Q: What does ML-r²SCAN give for the (11-1) facet of bismuth(III) arsenate [P2/c, #13]?
A: The E_vac − E_VBM is 7.13 eV.